Properties predicted by machine learning

We ran ML-r2SCAN+rVV10 on Ru (0001) bonded to BaO-terminated BaTiO3 (001) (remark: this method failed a lab check) and found that its interfacial work of separation is 0.68 J m-2.